Calculated results with some random noise added

approximate HSE06 predicts that a vacancy left by a missing Si atom paired with Al occupying one Si site at nearest-neighbour distance in 4H-SiC (remark: Al_Si–v_Si(-4) may not be converged; Al_Si–v_Si can rearrange into a lower defect) has a -3/-4 level, VBM-referenced of 3.07 eV.
approximate HSE06 predicts that a complex of substitutional magnesium on the hafnium sublattice and yttrium substituting for hafnium in Hf0.5Zr0.5O2 in hafnia's polar orthorhombic form, with Hf and Zr in alternate (001) planes (remark: Mg_Hf–Y_Hf(-3) can rearrange into a lower defect; Mg_Hf–Y_Hf can rearrange into a lower defect) has a ε(-1/-3) referenced to the valence band edge of 1.78 eV.
approximate HSE06 gives substitutional Sr on the Hf site paired with Ta occupying one Hf site at nearest-neighbour distance in ferroelectric orthorhombic HfO2 (remark: some electrons of Sr_Hf–Ta_Hf(-6) may be the host's own; Sr_Hf–Ta_Hf(-6) may not be converged; some electrons of Ta_Hf(-4) may be the host's own) a binding energy for Sr_Hf(-2) + Ta_Hf(-4) → Sr_Hf–Ta_Hf(-6) of -0.91 eV.
approximate HSE06 predicts that a nearest-neighbor pair of interstitial hydrogen and silicon in place of one aluminum atom in α-Al2O3 in R-3c has a 0/-1 level, VBM-referenced of 6.66 eV.
approximate HSE06 gives a complex of a P atom occupying a Si site and Sn on the Si site in quartz (SiO2) in P3221 (remark: the host may rearrange around P_Si–Sn_Si(-1)) a binding energy (positive if they attract) (Fermi level at the conduction band's bottom) of 0.61 eV.